Properties predicted by machine learning for possibly hypothetical materials (not first-principles results):

Within ML-DFT (r2SCAN), β-Ga2O3(001) with an In overlayer is found to have an interface energy of 0.92 J/m².
c-BN(001) with a CaGe overlayer was studied in ML-DFT (r2SCAN), where its interface energy equals 3.43 J/m².
ScIn3 on GaAs(001) was studied in ML-DFT (r2SCAN), where its interface energy equals 0.23 J/m².
Within ML-DFT (r2SCAN), Cr3Si on CdTe(001) is found to have an interface energy of 2.03 J/m².
TaTe2 on GaN(10-10) was studied in ML-DFT (r2SCAN), where its interface energy equals 1.50 J/m².
YRh5 on β-Ga2O3(-201) was studied in ML-DFT (r2SCAN), where its interface energy equals -0.29 J/m².
WIr3 on Cd2SeTe(001) was studied in ML-DFT (r2SCAN), where its interface energy equals 1.60 J/m².
Within ML-DFT (r2SCAN), c-BN(110) with a Pd2B overlayer is found to have an interface energy of 3.75 J/m².